Approximate values from a learned model for real and hypothetical materials:

Q: What does ML-r²SCAN with HSE06 band edges give for a Mg vacancy in BeMgS2 (space group P-4m2, #115) (growth conditions giving the lowest defect formation energy) (remark: further charges may be stable)?
A: The defect formation energy E^f for a mid-gap Fermi level is 1.2 eV.

Q: What does ML-r²SCAN with HSE06 band edges give for interstitial K in F2O7Si2Sr4 (space group P21/c, #14) (growth conditions giving the lowest defect formation energy) (remark: further charges may be stable)?
A: The defect formation energy E^f for a mid-gap Fermi level is 1.2 eV.

Q: What does ML-r²SCAN with HSE06 band edges give for a Dy atom occupying a Ca lattice site in calcium zirconate (CaZrO3) (space group Pnma, #62) (growth conditions giving the lowest defect formation energy) (remark: further charges may be stable)?
A: The defect formation energy E^f for a mid-gap Fermi level is -1.8 eV.

Task: estimate the ML-r²SCAN with HSE06 band edges result for a Sn atom occupying a Sb lattice site in ordered AlSb0.75P0.25 (space group P-43m, #215) (growth conditions giving the lowest defect formation energy) (remark: further charges may be stable).
Answer: defect formation energy E^f for a mid-gap Fermi level 0.7 eV